# Output of a DFT surrogate for materials that may not exist

| Formula | Symmetry | Theory | Remark | Highest phonon wavenumber at q = 0 (without LO–TO splitting) [cm^-1] |
|---|---|---|---|---|
| F₈GeN₈Zr₇ | P2₁/c | ML-r²SCAN | without LO-TO splitting | 810 |
| RbCl·H₂O | Pmm2 | ML-r2SCAN+rVV10 | without LO-TO splitting | 3670 |
| Cu₄O₁₇P₄SrTh | P42₁2 | ML-r²SCAN | without LO-TO splitting | 1151 |
| Ag₈InSb₇Te₁₆ | P4/mmm | ML-r2SCAN+rVV10 | without LO-TO splitting | 149 |
| Cd₄SSe₃ | Pmn2₁ | ML-r2SCAN+rVV10 | without LO-TO splitting | 269 |
| O₆PtSr₂Te | P1 | ML-r²SCAN | without LO-TO splitting | 707 |
| AuCaSn | P-62m | ML-r²SCAN | without LO-TO splitting | 187 |
| NdRh₃S₆ | Cmmm | ML-r²SCAN | without LO-TO splitting | 413 |
| La11ScP10C | I4/mmm | ML-r²SCAN | without LO-TO splitting | 319 |
| In₃Se₄ | C2/m | ML-r²SCAN | without LO-TO splitting | 206 |
| Pb4Zr3TiO12 | Pm | ML-r2SCANh | without LO-TO splitting | 782 |
| Cl₆CsInPb | P312 | ML-r2SCAN+rVV10 | without LO-TO splitting | 267 |
| olivine-type S₄Tm₂Zn | - | ML-r²SCAN | without LO-TO splitting | 370 |
| PbMg31Zn8O40 | I4/m | ML-HSE | without LO-TO splitting | 633 |
| Cu2P5 | C2/m | ML-HSEsol | without LO-TO splitting | 521 |
| BaF₆Pb₂ | Immm | ML-r2SCAN+U | without LO-TO splitting | 319 |
| Co₂Sc₂Zn | Immm | ML-r²SCAN | without LO-TO splitting | 270 |
| AgScSe₃Sr | Cmcm | ML-r²SCAN | without LO-TO splitting | 229 |
| CoMnO₅Y | P2₁/c | ML-r2SCAN+U | without LO-TO splitting | 725 |
| zinc-blende SiSn | - | ML-HSE06+D3 | without LO-TO splitting | 372 |
| Ca6Y6Ge2Pb3O22 | R-3m | ML-r²SCAN | without LO-TO splitting | 742 |
| LiNpRbS₃ | Cmcm | ML-r2SCAN+rVV10 | without LO-TO splitting | 406 |
| arsenopyrite-type AsFeTe | - | ML-r²SCAN | without LO-TO splitting | 318 |
| HgIO | R32 | ML-r2SCAN+U | without LO-TO splitting | 539 |
| F₆PdTl₂ | P-3m1 | ML-r²SCAN | without LO-TO splitting | 559 |
| SrVF | P-1 | ML-r²SCAN | without LO-TO splitting | 313 |
| NdRhSe | P6₃/mmc | ML-r²SCAN | without LO-TO splitting | 210 |
| scandium tantalate | I4₁/a | ML-r2SCANh | without LO-TO splitting | 813 |
| Ca2MgSnO5 | Cc | ML-r²SCAN | without LO-TO splitting | 690 |
| PbSnGe2Te4 | Cm | ML-r2SCAN+rVV10 | without LO-TO splitting | 153 |
| AlInLu₂O₆ | P2₁/c | ML-HSE | without LO-TO splitting | 690 |
| K2MgH4 | I4/mmm | ML-r²SCAN | without LO-TO splitting | 1217 |